Approximate values: calculated results with some random noise added.

The approximate r2SCAN meta-GGA result for the E_seg per defect of a Σ13(510) Mo grain boundary with S at interstitial site 1 and substitutional O at the tight site is -2.52 eV.
We report the approximate r2SCAN+rVV10 W_ad (unrelaxed) for monolayer PtTe2 on Sn(100) as 0.12 J m⁻².
Approximate r2SCAN+rVV10 with HSE06 band edges φ_Bp for a hexagonal Hf (10-11) contact on orthorhombic FeSe2 (001) (remark: this method failed a lab check: a barrier's change between two metals on one substrate): about 0.3 eV.
For reference, the approximate r2SCAN meta-GGA grain boundary segregation energy for the lowest-energy site for Y dissolved in Cu at 450 K is -2.1 eV.
This section concerns I in hcp Co at 700 K, whose grain boundary segregation energy for the lowest-energy site in approximate r2SCAN meta-GGA is about -0.63 eV.
For the interfacial segregation energy relative to bulk InP of tin substituted for aluminum or indium at the interface between In0.5Al0.5As and the InP(001) substrate (1.43×10¹⁴ per cm²), approximate HSE06 hybrid DFT yields -0.1 eV.
The short answer is that the approximate r2SCAN meta-GGA binding energy for In_{Ge}^- + F_{i}^+ -> (In_{Ge}–F_{i})^0 (isolated defects minus complex) for the F_{i}–In_{Ge} center in Ge (germanium) is 0.47 eV.
